zinc silicate in Pnma, No. 62
functional: ML-r2SCAN
shear modulus: 36.8 GPa

Pt3AgGa2 in P4/mmm, No. 123
functional: ML-r2SCAN
shear modulus: 50 GPa

Cu13Ge2 in P-1
functional: ML-r2SCAN
shear modulus: 45.4 GPa

LaAuAl2 in Cmcm, No. 63
functional: ML-r2SCAN
shear modulus: 46.0 GPa

C8H6AgN3O2 in P21/c, No. 14
functional: ML-r²SCAN+rVV10
shear modulus: 8.0 GPa

ordered Zr1.5Ti0.5Sn in Ibam, No. 72
functional: ML-r2SCAN
shear modulus: 46.8 GPa

Y6Al2CN in Fm-3m, No. 225
functional: ML-r2SCAN
shear modulus: 71 GPa

LiY4Mg3 in Pmmm, No. 47
functional: ML-r²SCAN+rVV10
shear modulus: 23.5 GPa

Mg5Fe3O8 in Cmcm
functional: ML-r²SCAN+U
shear modulus: 100 GPa

SrAg2In3 in C2/m, No. 12
functional: ML-r2SCAN
shear modulus: 19.2 GPa

La6In6CuAg2Te2Pt in P1, No. 1
functional: ML-r2SCAN
shear modulus: 29.9 GPa

V7Ir in I4/mmm
functional: ML-r2SCAN
shear modulus: 71 GPa